LaFeTeS6 (space group P-31c, trigonal), (11-22) slab by ML-r²SCAN → E_vac − E_VBM 5.57 eV
Sc6Mn4Al11Si3Ru3 (space group Pm, monoclinic), (10-2) slab by ML-PBEsol → E_surf 1.88 J m⁻²
Ho3CuSiS7 (space group P63, hexagonal), (10-10) slab by ML-r2SCAN+rVV10 → E_surf 0.83 J m⁻²
Ho3Cu3GeSi2 (space group P-62m) by ML-r²SCAN → K0 104 GPa
In3P (space group Pnma), (301) surface by ML-r²SCAN → workfunction 3.98 eV
La9Al30Si23 (space group P-62c, hexagonal) by ML-r²SCAN → heat of formation -0.32 eV atom⁻¹
Ni3Bi30Pt2Rh10 (space group P21/c, monoclinic) by ML-r2SCAN+rVV10 → modulus of rigidity 44.1 GPa
Ir3Cu13 (space group Amm2) by ML-r²SCAN → plasma energy 4.02 eV
Y3ScNi16Sb8 (space group C2/m, monoclinic) by ML-r²SCAN → K0 137 GPa
Hf3Si2 on ZnSe(001) by ML-r²SCAN → specific interfacial energy 0.30 J m⁻²
Pr2Si2O7 (space group P21/m, monoclinic), (12-1) slab, from the bulk band edges by ML-r²SCAN (remark: 4f levels left out) → E_vac − E_VBM 7.10 eV
H45Hf37Cu12O6 glass (1.809 g/cc) by ML-r2SCAN+rVV10 (remark: a learned potential made the glass) → Young modulus 107 GPa